These calculated values have been blurred a little, so none is exact.

The entry for a vertical W0.5Mo0.5Te2/HfSeS heterostructure of monolayers records the approximate r2SCAN+rVV10 with HSE06 band edges electron barrier from the lower sheet into the upper as 0.9 eV.
As for the interface between amorphous Al0.6Hf0.4O1.7 and InGaAs2 (remark: this method failed its lab check), the electron barrier with approximate r2SCAN with hybrid band edges, after melting in r2SCAN comes out at 2.70 eV.
Note that the approximate r²SCAN lowest energy found relative to the nearest pair (charge -1, 4.41 Å apart) for N on O's site next to S on O's site in beta-Ga2O3 (C2/m) is 0.29 eV.
As for F on C's site in 4H-SiC (P63mc), the transition level below conduction band (0/-1) with approximate HSE comes out at about 0.04 eV.
For a substitutional silicon impurity at the indium site complexed with a substitutional magnesium impurity at the indium site in bixbyite In2O3 (Ia-3) (remark: the host may rearrange around Mg_In–Si_In(+2)), the approximate PBE0 transition level above valence band (+2/+1) is 0.9 eV.
Note on B in place of Al or Ga at the interface of AlAs on GaAs(001) (1.56×10¹⁴ per cm²): shift of the band offsets (AlAs less GaAs) with approximate HSE is about 0.01 eV.
When B substituting for Al or Ga at the Al0.25Ga0.75N/GaN(0001) interface (incorporated dose: 2.85x10^14 at/cm2) is treated with approximate r²SCAN, the segregation energy (from the interior of Al0.25Ga0.75N) is 0.08 eV.
For the TiN/InGaAs2(001) interface (remark: this method failed a lab check: a barrier's change between two contacts on one III–V crystal; this method failed a lab check: a barrier's change between two nitrides or other such compounds on Si or Ge), the hole barrier at the approximate r2SCAN with HSE06 band edges level of theory is about 0.7 eV.
The approximate HSE06 + spin-orbit coupling number for the shift of the electron barrier of a substitutional indium impurity at the amorphous-Ti0.50Si0.50-on-Si contact (sample 15, atomic plane 2, Si site 4, first shell of 1 Ti and 4 Si) is about -0.13 eV.
System: Zn_Si at the GaP/Si(001) heterointerface (incorporated dose: 1.69x10^14 at/cm2); functional: approximate HSE; segregation energy (from the interior of Si): -0.86 eV.
The entry for diffusion of oxygen-site nitrogen via oxygen vacancies in zircon-type ZrSiO4 (charge state -1) (remark: At the highest saddle the closed shell isn't the lowest electronic state) records the approximate r²SCAN top of the highest hop in which the guest moves as 4.1 eV.
System: substitutional Bi on the As site at the In0.5Al0.5As/In0.5Ga0.5As(001) interface (incorporated dose: 0.72x10^14 at/cm2); functional: approximate r²SCAN; segregation energy (from the interior of In0.5Ga0.5As): 0.0 eV.
The approximate r2SCAN+rVV10 with HSE06 band edges valence offset (film less substrate) for 6H SiC(10-10) grown on PbZrO3(011) is about 1.50 eV.
The approximate r2SCAN+rVV10 functional places the work of separation for Fm-3m TiN(100) on Pnma NiSi(111) at 2.27 J/m².
Entry for sample 4 of Si0.5Ge0.5 contacted by amorphous Ni0.50(Si,Ge)0.50 with the Si atom at site 2 of plane 5 (adjacent to 3 Ge and 1 Si) replaced by Sb: approximate r2SCAN (VASP, relaxed) segregation energy from the bulk = about -0.54 eV.
Going by approximate r2SCAN with hybrid band edges, the electron barrier for the interface between amorphous Be0.9Si0.1O1.1 and single-layer WS2 (remark: a learned potential made the glass; this method failed its lab check) should be about 3.26 eV.
Estimated segregation energy (from the interior of Si) for Zn in place of Ge or Si at the interface of Si0.5Ge0.5 on Si(001) (1.69×10¹⁴ per cm²) (remark: the alloy is an ordered stand-in) (approximate HSE): -0.46 eV.
